amorphous As11Ga9Ge6Se65S9 by ML-r²SCAN+D3 (remark: a learned potential made the glass) -> predicted E$_g$ excluding tail states 1.6 eV
amorphous Ta44Si23Sc22Al11 oxide by ML-DFT (r2SCAN) (remark: a learned potential made the glass) -> predicted band gap (tail states included) 3.9 eV
glassy Ti$_{0.53}$Si$_{0.31}$Mg$_{0.16}$O$_{1.84}$ by ML-DFT (r2SCAN) (remark: a learned potential made the glass) -> predicted band gap (tail states included) 3.0 eV
amorphous La55As45 oxynitride with 10% N by ML-DFT (r2SCAN) (remark: a learned potential made the glass) -> predicted band gap (tail states included) 3.4 eV
glassy Ge$_{28}$Se$_{64}$Te$_8$ by ML-hybrid DFT (HSE06) (remark: a learned potential made the glass) -> predicted E$_g$ excluding tail states 2.2 eV
glassy Al$_{0.66}$Si$_{0.28}$Y$_{0.06}$O$_x$N$_y$ (N/(N+O) = 0.4) by ML-hybrid DFT (HSE06) (remark: a learned potential made the glass) -> predicted band gap (tail states included) 4.1 eV
amorphous (SiO₂)₀.₉₄₂(Ta₂O₅)₀.₀₃₂(Y₂O₃)₀.₀₂₆ by ML-DFT (r2SCAN) (remark: a learned potential made the glass) -> predicted band gap (tail states included) 4.6 eV
amorphous Ti64Ge24Sr12 oxide by ML-hybrid DFT (HSE06) (remark: a learned potential made the glass) -> predicted band gap (tail states included) 4.2 eV
glassy La$_{0.8}$Si$_{0.16}$Y$_{0.04}$O$_{1.58}$ by ML-hybrid DFT (HSE06) (remark: a learned potential made the glass) -> predicted band gap (tail states included) 5.0 eV
glassy Si$_{0.47}$Sr$_{0.41}$Ta$_{0.12}$O$_x$N$_y$ (N/(N+O) = 0.39) by ML-hybrid DFT (HSE06) (remark: a learned potential made the glass) -> predicted band gap (tail states included) 3.8 eV
amorphous Sb73Ti27 oxide by ML-DFT (r2SCAN) (remark: a learned potential made the glass) -> predicted band gap (tail states included) 2.6 eV
amorphous Se19Sb18S63 by ML-hybrid DFT (HSE06) (remark: a learned potential made the glass) -> predicted E$_g$ excluding tail states 2.1 eV
glassy As$_{31}$Ga$_{13}$Ge$_{18}$Se$_{29}$Te$_9$ by ML-r²SCAN+D3 (remark: a learned potential made the glass) -> predicted E$_g$ excluding tail states 1.4 eV
glassy Se$_{36}$Si$_{51}$Te$_{13}$ by ML-r²SCAN+D3 (remark: a learned potential made the glass) -> predicted E$_g$ excluding tail states 1.7 eV
amorphous Mg50Si50 oxynitride with 23% N by ML-DFT (r2SCAN) (remark: a learned potential made the glass) -> predicted band gap (tail states included) 3.4 eV
glassy Si$_{0.54}$Sr$_{0.25}$Mg$_{0.21}$O$_{1.54}$ by ML-DFT (r2SCAN) (remark: a learned potential made the glass) -> predicted band gap (tail states included) 4.3 eV